Estimates, from a fitted model

For each compound: ML-estimated volume per atom [Å³/atom]; ML-estimated formation energy [eV/atom]; ML-estimated volume modulus [GPa]
Lu₃O₁₂Tb₅: 14.74 -3.86 148
MnO₃Sr₂: 15.06 -2.74 101
H₃Ni₂O₁₂P₃Rb₂: 12.23 -2.05 46.8
KY0.4Bi0.6Te4O10: 16.58 -1.46 39.1
Co₄KO₈ (I4/m): 12.03 -1.25 75
AlF₄H₅O₂: 8.42 -2.15 30.8
AlSeZr: 19.73 -1.11 89
F₂O₆Sb₂Zr: 13.60 -2.35 75